We used a machine-learned model to estimate what the named method would give for every value below; these are not calculations or measurements. Some random noise has been added.

If estimated HSE06 is used for one Cr atom in an interstitial position next to Be on the Si sublattice in SiGe (F-43m), the resulting pairing energy (isolated neutral defects minus neutral pair, positive if bound) is 2.19 eV.
Q: What is the estimated HSE06 defect-defect binding energy for the Fe interstitial and a vacancy on the O sublattice side by side in θ-Al2O3 (remark: all defects neutral)? A: about 3.37 eV.
Estimated HSE06 pair dissociation energy (energy needed to split the neutral pair into isolated neutral defects) for substitutional Y on the Ge site as a nearest neighbour of one Pd atom in an interstitial position in SiGe (F-43m): 2.0 eV.
For Re(0001) on MoSi2(001) (molybdenum disilicide structure) with 2.8e14 Zr atoms per square centimetre where the two meet (remark: this method has passed no lab check, and failed one on pairs that react), the relaxed adhesion energy (work per area to split the interface, minimized over which surface keeps the impurity) at the estimated r2SCAN+rVV10 level of theory is 4.3 J/m².
Q: What is the estimated HSE06 binding energy (drop in energy from two distant neutral defects to one neutral pair) for the first-neighbour pair formed by the Ta_Si substitutional defect and the Pd_Si substitutional defect in silicon? A: about 2.4 eV.
The pair dissociation energy (energy needed to split the neutral pair into isolated neutral defects) that estimated HSE06 assigns to a defect pair in zinc-blende GaSb with Au occupying one Ga site next to interstitial C is 0.85 eV.
Within the estimated HSE06 approximation, the neutral complex binding energy for a pair of adjacent defects in Si comprising the Sn_Si substitutional defect and the Ta_i defect takes the value 0.3 eV.
Within estimated HSE06, the defect-pair binding energy (all species neutral, positive for attraction) for one vanadium atom in place of a host Sn atom directly beside Au on the Sn sublattice in SnO comes to about 1.5 eV.
Our estimated r2SCAN estimate of the energy of segregation (dopant at the optimal interface site minus dopant in the semiconductor) for the Cr3Ga (relaxed from COD 1524415)/Si(110) heterointerface hosting substitutional As (remark: an idealized interface) is about -0.86 eV.
For the relaxed work of separation of the Ir(111)/Ru-ended RuSi(111) (caesium chloride structure) junction incorporating a sheet density of 1.1e15 Al atoms per cm² (remark: not checked against measurements), estimated r2SCAN yields 3.9 J/m2.
Checked the estimated HSE06 incremental binding energy (separate cluster and interstitial minus the combined complex, all neutral) for a single Al interstitial attached to a vacancy whose nearest neighbours include one Bi in germanium and got 4.5 eV.
In estimated HSE06, the neutral binding energy (referenced to the two isolated neutral defects, positive if pairing is favoured) associated with the C_Ge substitutional defect with the Zn-on-Ge substitution as its nearest neighbour in SiGe is about 0.0 eV.
Evaluating the work of adhesion (energy per area to part the interface into relaxed surfaces, leaving the impurity where the energy is lower) for an interface holding Zr impurities at 1.0e15 cm⁻² between La(111) and B-ended ZrB2(0001) (aluminium diboride structure) (remark: not checked against measurements) with estimated r2SCAN gives 2.6 J/m².
For a system consisting of an interface holding O at 0.67 monolayer coverage between Ag(111) and W5Si3-type Mo5Si3(101) (remark: not checked against measurements), the estimated r2SCAN relaxed separation energy per unit area is about 0.5 J/m².
According to estimated HSE06, the pair dissociation energy (energy needed to split the neutral pair into isolated neutral defects) for one Co atom in place of a host Si atom and Ca at a site normally held by Si on neighbouring sites in SiGe (F-43m) equals 0.8 eV.
